Machine-learning estimates, not calculations

We ran estimated r2SCAN+rVV10 on Fm-3m ScAs(100) on Fm-3m PbSe(100) (remark: this method failed a lab check: work of separation) and found that its work of separation per unit area is 0.52 J/m². We ran estimated r2SCAN+rVV10 on ZnGeP2(110) grown on GdScO3(100) and found that its work of separation per unit area is 1.36 J/m². We ran estimated r2SCAN+rVV10 on Zr3Al3C5(0001) grown on TiTe2(0001) and found that its work of separation per unit area is 1.44 J/m². We ran estimated r2SCAN+rVV10 on Au(111) grown on VRh3(111) and found that its work of separation per unit area is 3.32 J/m². We ran estimated r2SCAN+rVV10 on HfN(100) grown on ZnGeAs2(110) (remark: this method failed a lab check: work of separation) and found that its work of separation per unit area is 1.8 J/m². When Pmmn CuTe(001) on C2/c Al2Ge2O7(100) is calculated with estimated r2SCAN+rVV10 (remark: this method failed a lab check: work of separation), the work of separation per unit area is 0.27 J/m². We ran estimated r2SCAN+rVV10 on Fd-3m Bi2Ir2O7(111) on Fm-3m HfO2(111) (remark: this method failed a lab check: work of separation) and found that its work of separation per unit area is 2.39 J/m². We ran estimated r2SCAN+rVV10 on PrMg2(111) grown on AlB2(10-12) and found that its work of separation per unit area is 2.99 J/m². When ScSb(100) grown on NdMg2(110) is calculated with estimated r2SCAN+rVV10, the work of separation per unit area is 1.45 J/m². When Zn2V2O7(021) grown on CdF2(110) is calculated with estimated r2SCAN+rVV10, the work of separation per unit area is 0.97 J/m². We ran estimated r2SCAN+rVV10 on Ti(0001) grown on InAs(100) (remark: this method failed a lab check: work of separation) and found that its work of separation per unit area is 2.87 J/m². We ran estimated r2SCAN+rVV10 on P4/mmm NbRu(101) on P4/nmm PbClF(001) (remark: this method failed a lab check: work of separation) and found that its work of separation per unit area is 1.09 J/m².